A machine-learned model estimated all of the following values to approximate the stated functional; they are not calculations or measurements. Some random noise has been added.

For a system consisting of the Nb interstitial at the boundary between SiGe(110) and a film of TiSi (remark: an idealized interface), the ML-predicted r2SCAN segregation energy (best interface site versus semiconductor bulk, negative values favour pile-up) is -2.58 eV.
With exchange and correlation described by ML-predicted r2SCAN, the best-site segregation energy (interface minus semiconductor interior) for the Ru (hcp)/Ge(110) heterointerface hosting a single H interstitial (remark: an idealized interface) is about -1.1 eV.
Applied to a defect pair of a W interstitial defect and a Sb substitutional on Ga in wurtzite GaN, ML-predicted HSE06 gives the Eb (neutral pair from neutral constituents, isolated defects minus complex) as 0.70 eV.
For Zn on the Si sublattice at an interface site in the Au (fcc)/Si(111) stack (remark: an idealized interface), the dopant segregation energy at the ML-predicted r2SCAN level of theory is -0.9 eV.
What does ML-predicted r2SCAN give for the interface segregation energy of an interface between Ni3Ge and Si(100) containing an extra F atom between lattice sites (remark: an idealized interface)? -1.4 eV.
What does ML-predicted HSE06 give for the binding energy of the complex for neutral pair from neutral constituents (positive = bound) of a substitutional As impurity next to S at an interstitial site in germanium? 0.9 eV.
Evaluating the binding energy (positive if they attract) (between neutral defects) for an oxygen–silver defect pair (O_Si–Ag_Ge) in zinc-blende SiGe (ordered alloy phase) with ML-predicted HSE06 gives 1.7 eV.
Based on ML-predicted HSE06, the total binding energy (fully separated minus clustered, neutral charge states throughout) for a monovacancy with two N and one Sn substituted in its first shell in diamond cubic Si is estimated at 6.13 eV.
The segregation energy (dopant energy at the best interface site minus that inside the semiconductor) that ML-predicted r2SCAN assigns to an extra Na atom between lattice sites in the interfacial region of Mo3Si (A15)/SiGe(110) (remark: an idealized interface) is about -0.74 eV.
